At the ML-r2SCAN+rVV10 with HSE06 band edges level, Fm-3m LaN(100) on Pm-3m BaZrO3(100) shows a valence band offset ΔEv (positive if lower in BaZrO3) of 1.88 eV.

At the ML-r2SCAN+rVV10 with HSE06 band edges level, monoclinic HfSe3 (001) covered by monoclinic Y2SiO5 (20-1) shows a valence band offset ΔEv (positive if lower in HfSe3) of -1.45 eV.

At the ML-r2SCAN+rVV10 with HSE06 band edges level, tetragonal PbTiO3 (100) covered by orthorhombic BeO2H2 (001) shows a valence band offset ΔEv (positive if lower in PbTiO3) of -2.25 eV.

At the ML-r2SCAN+rVV10 with HSE06 band edges level, hexagonal Si3N4 (10-10) covered by tetragonal BaTiO3 (100) shows a valence band offset ΔEv (positive if lower in Si3N4) of -1.23 eV.

At the ML-r2SCAN+rVV10 with HSE06 band edges level, cubic InP (100) covered by cubic KBr (100) shows a valence band offset ΔEv (positive if lower in InP) of -2.47 eV.

According to ML-r2SCAN+rVV10 with HSE06 band edges, tetragonal Ba2ZrO4 (001) covered by cubic Na2S (110), coincidence cell 2 has a valence band offset ΔEv (positive if lower in Ba2ZrO4) of 0.23 eV.

According to ML-r2SCAN+rVV10 with HSE06 band edges, I-4 InPS4(100) on C2/m Al2O3(100) has a valence band offset ΔEv (positive if lower in Al2O3) of 0.32 eV.

At the ML-r2SCAN+rVV10 with HSE06 band edges level, rhombohedral RbDyO2 (10-11) covered by tetragonal CuAlSe2 (103) (remark: 4f levels left out) shows a valence band offset ΔEv (positive if lower in RbDyO2) of 1.15 eV.

According to ML-r2SCAN+rVV10 with HSE06 band edges, tetragonal InGaAs2 (100) [zincblende (110)] covered by cubic C (100), coincidence cell 2 has a valence band offset ΔEv (positive if lower in InGaAs2) of -0.30 eV.

According to ML-r2SCAN+rVV10 with HSE06 band edges, cubic SiGe (110) covered by orthorhombic SrSi6N8 (100) has a valence band offset ΔEv (positive if lower in SiGe) of -2.58 eV.

According to ML-r2SCAN+rVV10 with HSE06 band edges, monoclinic MnPS3 (001) covered by cubic NaCl (110) has a valence band offset ΔEv (positive if lower in MnPS3) of -0.88 eV.

At the ML-r2SCAN+rVV10 with HSE06 band edges level, R-3 CaSnO3(01-12) on R-3m YOF(0001) shows a valence band offset ΔEv (positive if lower in YOF) of 0.05 eV.

According to ML-r2SCAN+rVV10 with HSE06 band edges, rhombohedral YOF (0001) covered by tetragonal Cu2CdGeSe4 (001) has a valence band offset ΔEv (positive if lower in YOF) of 2.62 eV.

According to ML-r2SCAN+rVV10 with HSE06 band edges, monoclinic InTaO4 (110) covered by cubic KMgF3 (100) has a valence band offset ΔEv (positive if lower in InTaO4) of -1.83 eV.

According to ML-r2SCAN+rVV10 with HSE06 band edges, cubic Lu2O3 (100) covered by rhombohedral ZnSnF6 (01-12) has a valence band offset ΔEv (positive if lower in Lu2O3) of -3.45 eV.

At the ML-r2SCAN+rVV10 with HSE06 band edges level, tetragonal Bi2MgO6 (110) covered by cubic MgAl2O4 (100) shows a valence band offset ΔEv (positive if lower in Bi2MgO6) of -0.42 eV.

According to ML-r2SCAN+rVV10 with HSE06 band edges, cubic MgO (100) covered by cubic ScNiSb (100) has a valence band offset ΔEv (positive if lower in MgO) of 3.59 eV.

At the ML-r2SCAN+rVV10 with HSE06 band edges level, tetragonal CdZnTe2 (112) [zincblende (110)] covered by cubic NbRuSb (110) shows a valence band offset ΔEv (positive if lower in CdZnTe2) of 0.75 eV.

According to ML-r2SCAN+rVV10 with HSE06 band edges, Pna21 ZnSiN2(120) on Pnma BiCuS2(001) has a valence band offset ΔEv (positive if lower in BiCuS2) of -1.10 eV.

According to ML-r2SCAN+rVV10 with HSE06 band edges, monoclinic LuTaO4 (010) covered by cubic AlAs (110) has a valence band offset ΔEv (positive if lower in LuTaO4) of 4.06 eV.

At the ML-r2SCAN+rVV10 with HSE06 band edges level, hexagonal MoTe2 (0001) covered by monoclinic LuNbO4 (110) shows a valence band offset ΔEv (positive if lower in MoTe2) of -1.38 eV.

At the ML-r2SCAN+rVV10 with HSE06 band edges level, hexagonal CdS (10-10) covered by tetragonal AlGaAs2 (100) [zincblende (110)] shows a valence band offset ΔEv (positive if lower in CdS) of 1.19 eV.

At the ML-r2SCAN+rVV10 with HSE06 band edges level, hexagonal MoS2 (0001) covered by cubic CsPbBr3 (100) shows a valence band offset ΔEv (positive if lower in MoS2) of 0.91 eV.

According to ML-r2SCAN+rVV10 with HSE06 band edges, cubic PtP2 (100) covered by orthorhombic Zn2PN3 (100), coincidence cell 2 has a valence band offset ΔEv (positive if lower in PtP2) of -1.61 eV.